ML-r2SCAN meta-GGA predicts that Ca5Zn3 (P4/mmm) has a predicted VBM–CBM gap of 0.00 eV.
ML-r2SCAN+rVV10 predicts that Rb2NaNbS4 (P31) has a predicted VBM–CBM gap of 2.70 eV.
ML-r2SCAN+rVV10 predicts that BaHfBi2 (R-3m) has a predicted VBM–CBM gap of 0.00 eV.
ML-r2SCAN meta-GGA gives Nb5NiZn3 (P63/mcm) a predicted VBM–CBM gap of 0.00 eV.
ML-r2SCAN meta-GGA predicts that Mn2AlGa2 (C2/m) has a predicted VBM–CBM gap of 0.00 eV.
ML-r2SCAN meta-GGA predicts that MgNbGePd2Ru2 (P-43m) has a predicted VBM–CBM gap of 0.00 eV.
ML-r2SCAN meta-GGA gives Y6MgTi2 (Immm) a predicted VBM–CBM gap of 0.00 eV.
ML-r2SCAN meta-GGA gives CsBiSe2 (C2/c) a predicted VBM–CBM gap of 1.79 eV.
ML-r2SCAN meta-GGA gives HfRhZnAl (F-43m) a predicted VBM–CBM gap of 0.00 eV.
ML-r2SCAN+rVV10 predicts that Ca8Sn5Sb (I-4) has a predicted VBM–CBM gap of 0.00 eV.
ML-r2SCAN meta-GGA predicts that Sc5ZrAg4 (P4/mmm) has a predicted VBM–CBM gap of 0.00 eV.
ML-DFT (PBEsol) predicts that Sr2Ti(SeO4)2 (R-3m) has a predicted VBM–CBM gap of 2.61 eV.